Q: What does ML-r²SCAN and r²SCAN+rVV10 give for CaGa$_{2}$Se$_{2}$S$_{2}$ [No. 66]?
A: The highest LO frequency of the IR-active modes is 376 cm^-1.

Q: What does ML-r²SCAN and r²SCAN+rVV10 give for ordered Mg$_{0.5}$Zn$_{0.5}$SiAg$_{2}$Te$_{4}$ [No. 12]?
A: The highest LO frequency of the IR-active modes is 376 cm^-1.

Task: estimate the ML-r²SCAN result for Ba$_{6}$Mg$_{7}$F$_{26}$ [No. 71].
Answer: highest LO frequency of the IR-active modes 582 cm^-1

Task: estimate the ML-r²SCAN and r²SCAN+rVV10 result for C$_{8}$H$_{6}$Cl$_{2}$Cu$_{2}$N$_{4}$ [No. 14].
Answer: highest LO frequency of the IR-active modes 3064 cm^-1

Q: What does ML-r²SCAN and PBEsol+U give for RaSiSe3 [Pnma]?
A: The highest LO frequency of the IR-active modes is 490 cm^-1.

Q: What does ML-r²SCAN and r²SCAN+rVV10 give for Ga2S3 [I41md]?
A: The highest LO frequency of the IR-active modes is 418 cm^-1.

Q: What does ML-r²SCAN give for LiFeGeW$_{2}$O$_{10}$ [No. 13]?
A: The highest LO frequency of the IR-active modes is 926 cm^-1.

Task: estimate the ML-r²SCAN result for Cs$_{10}$Sb$_{10}$Cl$_{4}$O$_{25}$F$_{6}$ [No. 2].
Answer: highest LO frequency of the IR-active modes 836 cm^-1

Q: What does ML-r²SCAN give for V3AsP2O15 [P1]?
A: The highest LO frequency of the IR-active modes is 1185 cm^-1.

Q: What does ML-r²SCAN give for AgBiMo$_{2}$O$_{8}$ [No. 82]?
A: The highest LO frequency of the IR-active modes is 888 cm^-1.

Q: What does ML-r²SCAN give for CuCN$_{2}$ [No. 122]?
A: The highest LO frequency of the IR-active modes is 2199 cm^-1.

Task: estimate the ML-r²SCAN result for Tl$_{2}$ScF$_{5}$ [No. 15].
Answer: highest LO frequency of the IR-active modes 570 cm^-1